Machine-learning estimates (not simulated directly).

When Cu65Si35 glass is calculated with ML-r2SCAN (remark: a learned potential made the glass), the formation energy is 0.06 eV per atom.
We ran ML-r²SCAN+rVV10 on amorphous Hf97Sr3 oxide (remark: a learned potential made the glass) and found that its formation energy is -3.73 eV per atom.
We ran ML-r²SCAN+rVV10 on Zn0.55Ge0.19Ga0.14Al0.12O1.32 glass (remark: a learned potential made the glass) and found that its formation energy is -1.89 eV per atom.
We ran ML-r²SCAN+rVV10 on Si0.56Ba0.29Zr0.15O1.71 glass (remark: a learned potential made the glass) and found that its formation energy is -3.23 eV per atom.